crystal  space group  system  functional  remark  VBM depth below vacuum [eV]
K<sub>2</sub>TaO<sub>3</sub>N  P2<sub>1</sub>  (10-2) slab, from the bulk band edges  ML-HSE06  -  4.70
HfO2  Fm-3m  (110) surface, from the bulk band edges  ML-HSE06  -  6.57
Ra<sub>3</sub>(FeO<sub>3</sub>)<sub>2</sub>  Fm-3m  (100) slab, from the bulk band edges  ML-r²SCAN  -  3.32
AlV(BO3)2  P21/c  (10-2) surface, from the bulk band edges  ML-HSE06  -  7.41
LiLa<sub>4</sub>PtO<sub>8</sub> (lithium lanthanum platinum oxide)  Cmmm  (010) slab, from the bulk band edges  ML-r²SCAN+U  -  4.17
Sr<sub>4</sub>As<sub>2</sub>O  I4/mmm  (001) slab, from the bulk band edges  ML-HSE06  -  3.72
KAuSe<sub>5</sub> (potassium gold selenide)  Ibam  (010) slab, from the bulk band edges  ML-r²SCAN+rVV10  -  5.21
nitrosyl chloride  P2<sub>1</sub>/c  (100) slab, from the bulk band edges  ML-r²SCAN  -  7.33
HoY<sub>3</sub>O<sub>6</sub> (holmium yttrium oxide)  Ia-3  (111) slab, from the bulk band edges  ML-r²SCAN  4f levels left out  6.18
C<sub>5</sub>H<sub>9</sub>Cl<sub>2</sub>O<sub>3</sub>V  C2/c  (102) slab, from the bulk band edges  ML-HSE06  -  7.35
PtIn6Ga2Cl8  Fm-3m  (111) surface, from the bulk band edges  ML-HSE06  -  5.93
Lu<sub>2</sub>(HPO<sub>3</sub>)<sub>3</sub>  P6<sub>3</sub>/m  (11-20) slab, from the bulk band edges  ML-r²SCAN  -  7.62